These calculated values have been blurred a little, so none is exact.

Q: What is the approximate HSE06 migration barrier height along [0 0 1] for Zr_i migration in orthorhombic N2OSi2 (Cmc21, No. 36, orthorhombic, +2 charge state, unpaired electrons: 2)? A: about 1.00 eV.
Next is the barium zincate (10-10)/boron arsenide (111)B interface, where approximate r2SCAN+rVV10 with HSE06 band edges puts the conduction band offset E_c(film) − E_c(substrate) at about -1.28 eV.
For a Sc_Ga-Si_Ga pair in GaN, we find the approximate HSE06 E_b (Fermi energy at the conduction band edge, positive means attraction) to be -0.37 eV.
With exchange and correlation described by approximate HSE06, the donor level (0/1+) above E_v for an O_N-Zr_Al pair in AlN is about 4.5 eV.
Q: What is the approximate HSE06 transition level (3+/5+) below E_c for a Mg_Hf-N_O pair in orthorhombic HfO2 (Pca21, No. 29) (remark: the host may rearrange around Mg_Hf–N_O(+5); Mg_Hf–N_O(+5) may not be converged)? A: about 5.7 eV.
For Si0.65625Ge0.34375/Si on Si0.75Ge0.25(110), the approximate HSE06 with spin–orbit coupling valence band offset E_v(first layer) − E_v(second layer) is about 0.17 eV.
The short answer is that the approximate r2SCAN segregation energy at the most favorable site for Mo alloyed with Ti (T = 550 K) is 0.06 eV.
Our approximate r2SCAN with HSE06 band edges estimate of the n-SBH for the VIr3/indium arsenide (100) contact (remark: this method failed its lab check) is about -0.8 eV.
Next is C on Al's site next to C on Al's site in alpha-Al2O3 (R-3c) (remark: C_Al–C_Al(-6) may not be converged), where approximate HSE06 puts the metastable transition level (6−/5−) below E_c at 2.5 eV.
